Task: estimate the ML-r²SCAN with spin–orbit coupling result for orthorhombic VCaNaO4 (Cmcm).
Answer: electronic band gap at the r2SCAN+SOC level 4.03 eV

Q: What does ML-r²SCAN with spin–orbit coupling give for monoclinic C6H6N4S2 (P21/c)?
A: The electronic band gap at the r2SCAN+SOC level is 2.99 eV.

Q: What does ML-r²SCAN with spin–orbit coupling give for hexagonal Be2B2O5 (P-6m2)?
A: The electronic band gap at the r2SCAN+SOC level is 6.26 eV.

Task: estimate the ML-r²SCAN with spin–orbit coupling result for triclinic SnCa4N4 (P-1).
Answer: electronic band gap at the r2SCAN+SOC level 1.40 eV

Task: estimate the ML-r²SCAN with spin–orbit coupling result for Cs3K15I8Br10 (C2/m).
Answer: electronic band gap at the r2SCAN+SOC level 4.29 eV

Task: estimate the ML-r²SCAN with spin–orbit coupling result for YScO3 (P21/c).
Answer: electronic band gap at the r2SCAN+SOC level 4.86 eV

Q: What does ML-r²SCAN with spin–orbit coupling give for tetragonal GeSi2 (P42/ncm)?
A: The electronic band gap at the r2SCAN+SOC level is 0.69 eV.

Task: estimate the ML-r²SCAN with spin–orbit coupling result for monoclinic C12H16BaK2P12O16 (C2/m).
Answer: electronic band gap at the r2SCAN+SOC level 4.29 eV

Task: estimate the ML-r²SCAN with spin–orbit coupling result for AgBSe4O14 (P21/c).
Answer: electronic band gap at the r2SCAN+SOC level 2.16 eV

Task: estimate the ML-r²SCAN with spin–orbit coupling result for monoclinic SnK2O3 (C2/m).
Answer: electronic band gap at the r2SCAN+SOC level 3.24 eV

Q: What does ML-r²SCAN with spin–orbit coupling give for P6H9N3O5S (Cc)?
A: The electronic band gap at the r2SCAN+SOC level is 4.84 eV.

Q: What does ML-r²SCAN with spin–orbit coupling give for AlCl3 (P21/c)?
A: The electronic band gap at the r2SCAN+SOC level is 5.91 eV.